Be3GaSc4C7 (P3m1) by ML-DFT-r2SCAN → states at Fermi level 0.196 per eV per atom
MgScInCl6 (P312) by ML-r2SCAN + spin-orbit coupling → valence spin splitting 0.00 meV
TlCaCo2Cl8 (P-1) by ML-r2SCAN+U+rVV10 shifted to the HSE06 gap → birefringence at long wavelengths 0.40
ScCo2Cu (Fm-3m) by ML-DFT-r2SCAN → universal anisotropy index 1.73
melt-quenched amorphous Hf–Lu–O (19.8 at.% Hf, 16.2 at.% Lu and 64 at.% O) by ML-r2SCAN+rVV10 (remark: a learned potential made the glass) → mean bond length 2.164 Å
ScNiSi in contact with ZnS (110) by ML-r2SCAN with HSE06 band edges (remark: this method failed a lab check) → hole barrier 2.24 eV
nitrogen oxide trifluoride (P1) by ML-r2SCAN+rVV10 → cohesive energy 2.70 eV/atom
MgNiVO(NO4)2 (Pnma) by ML-r2SCAN+U and HSE06 → ionic permittivity 3.23
HgFe(SeCN)4 (I-4) by ML-DFT-r2SCAN → distance to the next conduction band of its spin 0.36 eV
ZnSrCa2Sb2O (I4mm), temp. 300 K by ML-r2SCAN+rVV10 → tunnelling percent of conductivity 4.4
SrV2F6 (C2/m), temp. 300 K by ML-r2SCAN+U → lattice thermal diffusivity 1.48 mm²/s
MgHfIrZn (F-43m) by ML-DFT-r2SCAN → states at the Fermi level 0.505 per eV per atom
C3H11GeOSi (C2/c) by ML-r2SCAN+rVV10 shifted to the HSE06 gap → efficiency of an ideal solar cell 0.5 μm thick by direct absorption 0.0 %
SrAl4O7 (Pnma) by ML-r2SCAN shifted to the HSE06 gap → birefringence at 589 nm 0.0115
Ca3Ti6O12N2 (P-3) by ML-DFT-r2SCAN → vibrational free energy (100 K) 68.4 meV/atom
Bi2S2ICl (Pmm2) by ML-r2SCAN+rVV10 → vibrational free energy (1000 K) -495 meV/atom
BaMg2Pd3 (P6/mmm) by ML-DFT-r2SCAN → highest plasma frequency 6.39 eV
SrY2Pd3 (P4/mmm) by ML-DFT-r2SCAN → longitudinal sound speed 3.91 km/s
BaY2Ag2Al7 (P-1) by ML-DFT-r2SCAN → interband ε2 (1.25 eV) 29.7
Co2IrPt2 (I4/mmm) by ML-DFT-r2SCAN → cohesive energy 5.67 eV/atom
BaNiRhBi2 (P321) by ML-DFT-r2SCAN → resistivity times mean free path along best axis 20.7 ×10⁻¹⁶ Ω m²
In3Ru2PdAl3 (P-62m) by ML-DFT-r2SCAN → states at Fermi level with spin-orbit coupling 0.381 per eV per atom
C2H6CsN4O4P (Fdd2) by ML-r2SCAN and r2SCAN+rVV10 → highest polar longitudinal frequency 3669 cm-1
Y5InRh4 (Pmmm) by ML-DFT-r2SCAN → elastic constant (C11) 143 GPa
Sr2CaCu (Pnma) by ML-DFT-r2SCAN → formation energy with spin-orbit coupling -0.02 eV/atom
Mo3B8 (P6/mmm) by ML-DFT-r2SCAN → states at Fermi level 0.290 per eV per atom
Sc2CoSi3 (P6/mmm) by ML-DFT-r2SCAN → resistivity times mean free path along best axis 16.5 ×10⁻¹⁶ Ω m²
ErTaO4 (P2/c) by ML-PBE0 → density 9.4 g/cm³
dicalcium magnesium disilicate (P-421m) by ML-DFT-r2SCAN → universal anisotropy index 0.71
Fe5Cr3O16 (Cm) by ML-DFT-HSE06 → estimated least direct gap 1.73 eV
Ba2RhAg (C2/m) by ML-DFT-r2SCAN → resistivity times mean free path along worst axis 95 ×10⁻¹⁶ Ω m²
ZnSn(BO3)2 (R-3) by ML-DFT-r2SCAN → vibrational free energy (50 K) 99.8 meV/atom